Estimated by a model fitted to DFT

m-HfO2, (Se(O) + V(O)) complex
functional: ML-HSE
remark: shallow levels aren't counted
trap level Et − Ev (8+/6+): 0.33 eV